Q: What does ML-r2SCAN with HSE06 band edges give for the IrTe₂/N-terminated diamond(110) interface (remark: this method failed a lab check)?
A: The barrier height ΦBn is 2.43 eV.

Task: estimate the ML-r2SCAN with HSE06 band edges result for the Rh₂Sn/α-Ga₂O₃(0001) interface (remark: this method failed a lab check).
Answer: barrier height ΦBn 1.62 eV

Q: What does ML-r2SCAN with HSE06 band edges give for Zr3Cu4Si2 on BP(110) (remark: this method failed a lab check)?
A: The barrier height ΦBn is 1.23 eV.

Task: estimate the ML-r2SCAN with HSE06 band edges result for the TaB/4H-SiC(0001) interface (remark: this method failed a lab check).
Answer: barrier height ΦBn 1.34 eV

Task: estimate the ML-r2SCAN with HSE06 band edges result for the Er₅Ga₃/Ge(110) interface (remark: this method failed a lab check; 4f levels left out).
Answer: barrier height ΦBn 0.50 eV

Q: What does ML-r2SCAN with HSE06 band edges give for Ru on ZnO(10-10) (remark: this method failed a lab check)?
A: The barrier height ΦBn is 0.24 eV.

Q: What does ML-r2SCAN with HSE06 band edges give for Ca2N on ZnO(0001) (remark: this method failed a lab check)?
A: The barrier height ΦBn is -0.43 eV.

Q: What does ML-r2SCAN with HSE06 band edges give for the MgPd/Si(110) interface (remark: this method failed a lab check)?
A: The barrier height ΦBn is 0.56 eV.

Q: What does ML-r2SCAN with HSE06 band edges give for the YZn/AlSb(001) interface (remark: this method failed a lab check)?
A: The barrier height ΦBn is 0.63 eV.

Q: What does ML-r2SCAN with HSE06 band edges give for the Rh/diamond(111) interface (remark: this method failed a lab check)?
A: The barrier height ΦBn is 4.31 eV.

Task: estimate the ML-r2SCAN with HSE06 band edges result for the ScB₂/β-Ga₂O₃(100) interface (remark: this method failed a lab check).
Answer: barrier height ΦBn 0.13 eV

Task: estimate the ML-r2SCAN with HSE06 band edges result for the ScNi₂Ga/InGaP₂(001) interface (remark: this method failed a lab check).
Answer: barrier height ΦBn 0.54 eV